Neural-network predictions

Task: estimate the ML-HSE06 result for K3ZnNp2O9 (space group P-3m1, no. 164).
Answer: estimated band gap 2.11 eV

Task: estimate the ML-HSE06 result for RbCaScSe3 (space group P213, no. 198).
Answer: estimated band gap 3.00 eV